Estimates, from a fitted model

Columns: ML-estimated highest zone-center phonon frequency [cm⁻¹]; ML-estimated volume per atom [Å³ per atom]; ML-estimated enthalpy of formation [eV per atom]; ML-estimated Young's modulus [GPa]; ML-estimated thermal conductivity [W/(m K)]
Y-Ga-Ni compound Y6Ga4Ni13 | 280 15.79 -0.55 150 11.4
ErW2C2 | 770 13.36 -0.32 260 22.6
Na2HfF6 | 560 13.29 -3.7 61 2.57
cesium silver oxide CsAgO2 | 650 23.0 -0.8 31 2.30
K6Sb9Si4SrY | 420 32.9 -0.53 33 0.85
zirconium copper oxide ZrCuO3 | 740 11.85 -2.6 150 4.22
lithium niobium oxide Li3NbO8 | 870 10.27 -1.7 90 2.08
CuMgO7P2 (space group P21/c) | 1200 10.85 -2.4 130 3.63
Lu0.99Eu0.01VO4 (space group I41/amd) | 910 12.88 -3.2 150 7.8
BiCaK3O14V4 | 960 16.43 -2.4 56 1.31
Bi8Fe2Ga2S14Te3 | 320 25.0 -0.43 52 0.69
Rb0.08Na0.92CrSi2O6 | 1100 10.68 -2.8 180 4.85
C6CrCs2N6Na | 2100 20.2 -0.19 26 1.33
TlSmTe1.9S0.1 | 160 34.0 -1.2 47 0.72
aluminum bismuth samarium oxide Al4Bi0.6Sm1.4O9 | 900 11.30 -3.3 210 2.91
RbSn2Cl5 | 250 29.2 -1.4 22 0.57
FeI3S9 | 520 28.4 -0.13 21 1.85
C6Ca2CrLiP6 | 1500 18.03 -0.10 51 2.98
hafnium bromide HfBr4 | 260 32.7 -1.6 17 0.90
Zn2NiWO6 | 820 10.54 -1.9 180 2.69
SrY2Fe2O7 (space group P42/mnm) | 690 12.37 -2.9 190 4.04
AlCdGeH | 1100 17.88 -0.04 68 3.97
strontium barium oxide Sr0.7Ba0.3O1.968 | 840 14.88 -2.2 100 1.47
cesium tantalum sulfide Cs3TaS8 | 500 30.1 -1.1 20 0.73